These calculated values have been blurred a little, so none is exact

F substituting for O in the first coordination shell of C at a site normally held by O in β-Ga2O3 (space group C2/m) was studied in approximate HSE06 (remark: the host may rearrange around C_O–F_O(+3)), where its ε(+3/+1) above the valence band maximum equals 2.02 eV.

Tin at a hafnium site beside magnesium substituting for hafnium in monoclinic HfO2 was studied in approximate HSE06, where its -2/-4 thermodynamic level (from VBM) equals 4.08 eV.

Within approximate HSE06, the first-neighbour pair formed by the Sn-on-Si substitution and substitutional S on the O site in α-quartz SiO2 is found to have a (+1/0) level measured from the valence band maximum of 1.29 eV.

Within approximate HSE06, a complex of Ge in place of one Si atom and a missing Si atom in β-Si3N4 (remark: Ge_Si–v_Si(-4) may not be converged; Ge_Si–v_Si can rearrange into a lower defect) is found to have a -2/-4 thermodynamic level (from VBM) of 3.23 eV.

The Cl_O-F_O pair in sapphire (Al2O3) was studied in approximate HSE06 (remark: a lower state of Cl_O–F_O(+3) may be missing), where its +3/+2 level relative to the VBM equals 0.18 eV.

F on O's site next to Ti on Hf's site in HfZrO4 (space group Pc) (an ordered alloy) was studied in approximate HSE06, where its transition level for 0/-1 relative to the VBM equals 5.13 eV.

A single Ca atom replacing Ga paired with the Be_Ga substitutional defect at nearest-neighbour distance in α-GaN was studied in approximate HSE06 (remark: the host may rearrange around Be_Ga–Ca_Ga(+1)), where its energy of the +1/0 transition above the valence band top equals 0.48 eV.

Within approximate HSE06, a vacancy of Mg next to a vacancy of Mg in B1 MgO is found to have a transition level above valence band (-2/-3) of 1.67 eV.

A carbon atom at an interstitial site beside sulfur on the silicon site in silicon was studied in approximate HSE06 (remark: S_Si–C_i(0) can rearrange into a lower defect; S_Si–C_i(0) has rearranged away from the named sites; S_Si–C_i can rearrange into a lower defect), where its transition level above valence band (+1/0) equals 0.08 eV.

Lithium at an aluminum site in wurtzite AlN (space group P63mc) was studied in approximate HSE06, where its transition level for +1/0 relative to the VBM equals 0.36 eV.

Interstitial C adjacent to C at a site normally held by Si in 4H-SiC was studied in approximate HSE06, where its (+2/+1) level measured from the valence band maximum equals 1.23 eV.

Y on the Zr sublattice and Ga at a site normally held by Zr on neighbouring sites in monoclinic ZrO2 was studied in approximate HSE06 (remark: the host may rearrange around Ga_Zr–Y_Zr(0)), where its ε(0/-2) − E_V equals 1.85 eV.